ML estimates for possibly hypothetical materials:

ML-r2SCAN gives Na3La6Ga3Ag13Os9 (space group Pm) a formation energy of -0.15 eV/atom.
ML-r2SCAN predicts that the (10-1) surface plane of CoPd (space group P21/c) has a surface energy of 1.75 J/m2.
ML-HSE06 + spin-orbit coupling gives Cd0.75Mg0.25Te/CdTe on CdTe(110) (remark: this method failed a lab check) an electron barrier from the first layer into the second of -0.20 eV.
ML-r2SCAN+rVV10 gives the K_Cs–Cs_K double antisite in CsKNaSb (space group P-3m1) (charge: 0) an energy to exchange two nearby atoms of 0.11 eV.
ML-r2SCAN predicts that the (100) surface plane of Pt6AlSn (space group Fm-3m) has a work function of 4.86 eV.
ML-r2SCAN predicts that Fe6Si2H (space group Fm-3m) has a formation energy of -0.10 eV/atom.
ML-RPBE predicts that the (11-20) surface plane of LiNb4S8 (space group R3m) has an adsorption energy of N by RPBE of 0.17 eV.
ML-r2SCAN+rVV10 with HSE06 band edges gives P63/mmc Dy(10-10) on P42/nmc ZrO2(001) (remark: this method failed a lab check; 4f levels left out) an electron barrier of 0.81 eV.
ML-r2SCAN gives amorphous Ca65Hf30La5 (at.%) (remark: a learned potential made the glass) a formation energy of 0.24 eV/atom.
ML-r2SCAN+rVV10 predicts that a two-layer LaGeI slab (remark: this method failed a lab check) has a work of separation of 0.230 J/m².
ML-r2SCAN+rVV10 predicts that amorphous La67Si33 oxide (remark: a learned potential made the glass) has a Young's modulus of 78 GPa.
ML-r2SCAN predicts that the Ru_Te–Te_Ru double antisite in SrRu2Te5 (space group Cmcm) (charge: 0) has an energy to exchange two nearby atoms of 3.08 eV.